Compound, Space group, Theory, Result
ZrNiSn, "Pnma, orthorhombic", ML-r²SCAN, Drude plasma frequency 1.6 eV
Y5Pd2K, "I4/mcm, tetragonal", ML-r²SCAN, Drude plasma frequency 1.8 eV
TaC, "Fm-3m, cubic", ML-r²SCAN, Drude plasma frequency 8.6 eV
Ti3ReTc2, P4/mmm, ML-r²SCAN, Drude plasma frequency 6.7 eV
EuIr5, "P6/mmm, hexagonal", ML-r²SCAN, Drude plasma frequency 4.7 eV
HfDyPd4Zn2, P4/mmm, ML-r²SCAN, Drude plasma frequency 5.1 eV
CaAuGaRh, "Amm2, orthorhombic", ML-r²SCAN, Drude plasma frequency 4.4 eV
Cr3NbGe2Ni2, "P3m1, trigonal", ML-r²SCAN, Drude plasma frequency 1.7 eV
BaHfGe, "C2/m, monoclinic", ML-r2SCAN+rVV10, Drude plasma frequency 2.1 eV
Ca2Ac3Cu6SiRu5, "Cm, monoclinic", ML-r²SCAN, Drude plasma frequency 2.4 eV
SrMnAl6Rh4, "P21/m, monoclinic", ML-r²SCAN, Drude plasma frequency 2.7 eV
ZrMn2Cu5S8, "Imma, orthorhombic", ML-r²SCAN, Drude plasma frequency 1.5 eV
Ti2Ta4In3Nb3, "C2/c, monoclinic", ML-r²SCAN, Drude plasma frequency 2.9 eV
Ba2Pt4ZnAs3, "P-4m2, tetragonal", ML-r²SCAN, Drude plasma frequency 3.8 eV
Mg3Ir4Ga4, "Pma2, orthorhombic", ML-r²SCAN, Drude plasma frequency 3.4 eV
Sc3TiIr8, "P4/mmm, tetragonal", ML-r²SCAN, Drude plasma frequency 5.1 eV
BaScSnAs3Pd4, P-4m2, ML-r²SCAN, Drude plasma frequency 3.7 eV
SrN2SnP, "P4/nmm, tetragonal", ML-r²SCAN, Drude plasma frequency 3.6 eV
Sr4Al3Sn, "Cmc21, orthorhombic", "ML-r2SCAN, from the Fermi surface", average plasma frequency 2.1 eV
Nb6GaSn, "Pm-3, cubic", ML-r²SCAN, Drude plasma frequency 3.8 eV
Hf3BeB4Au4, "P4mm, tetragonal", ML-r²SCAN, Drude plasma frequency 4.3 eV
MgRhCu, "P3m1, trigonal", ML-r²SCAN, Drude plasma frequency 5.2 eV
Zr2Ti4Cr3Co2Ru3, P63mc, ML-r²SCAN, Drude plasma frequency 1.8 eV
RhIr2Al3, P4/mmm, ML-r²SCAN, Drude plasma frequency 4.3 eV
La3GaCu3, "Cmcm, orthorhombic", ML-r²SCAN, Drude plasma frequency 2.6 eV
Ca3Zn2Si4, "C2/m, monoclinic", ML-r²SCAN, Drude plasma frequency 2.6 eV
SiIn2Sn, "Cmcm, orthorhombic", ML-r²SCAN, Drude plasma frequency 5.8 eV
BaSc2Bi2, "I4/mmm, tetragonal", ML-r2SCAN+rVV10, Drude plasma frequency 1.9 eV
Co3Tc2Ni2B3, "Amm2, orthorhombic", ML-r²SCAN, Drude plasma frequency 2.8 eV
Ba2Pd6AlB, "R-3m, rhombohedral", ML-r²SCAN, Drude plasma frequency 2.8 eV
RhNiSi, "P21/m, monoclinic", ML-r²SCAN, Drude plasma frequency 4.1 eV
Sc3Mn2Co6Pd2, "I41/amd, tetragonal", ML-r²SCAN, Drude plasma frequency 2.6 eV